Approximate values from a learned model for possibly hypothetical materials

## AlN (10-10) with a ZrOs2 overlayer
ML-r2SCAN with HSE06 band edges results
remark: this method failed a lab check
n-type barrier height: 2.73 eV

## ordered CaS0.8Se0.2 (No. 87)
ML-r2SCAN+rVV10 results
bulk modulus: 61 GPa